Task: estimate the ML-r2SCAN+rVV10 result for the ZnLa₂Se₄ (1 0 0) surface (space group Fd-3m, No. 227).
Answer: filled surface-state level above Ev 0.240 eV

Q: What does ML-r2SCAN+U give for the Fe₃TaO₇ (1 0 1) surface (space group C2/m, No. 12)?
A: The filled surface-state level above Ev is 0.272 eV.